These calculated values have been blurred a little, so none is exact

monoclinic hafnium zirconate [Pc, #7], Ga atom occupying a Hf lattice site adjacent to a N atom occupying an O lattice site, ordered mixed crystal; approximate hybrid DFT (HSE06); E$_{bind}$ ((Ga$_{\mathrm{Hf}}$–N$_{\mathrm{O}}$)$^{3+}$ formed from Ga$_{\mathrm{Hf}}^{-}$ + N$_{\mathrm{O}}^{4+}$, positive means attraction): 2.47 eV
alpha-quartz silicon(IV) oxide, Mg atom occupying a Si lattice site adjacent to an interstitial Cu atom; approximate hybrid DFT (HSE06) (remark: Mg_Si–Cu_i(0) can rearrange into a lower defect; Mg_Si–Cu_i can rearrange into a lower defect); E$_{bind}$ ((Mg$_{\mathrm{Si}}$–Cu$_{\mathrm{i}}$)$^{0}$ formed from Mg$_{\mathrm{Si}}^{-}$ + Cu$_{\mathrm{i}}^{+}$, positive means attraction): 3.88 eV
4H-carborundum, O atom occupying a C lattice site adjacent to a Ti atom occupying a Si lattice site; approximate hybrid DFT (HSE06); E$_{bind}$ (neutral pair from neutral constituents, positive means attraction): 2.19 eV
diamond cubic elemental silicon, Au on a lattice site adjacent to an interstitial H atom; approximate hybrid DFT (HSE06); E$_{bind}$ (n-type limit, E$_F$ = E$_c$, positive means attraction): 1.47 eV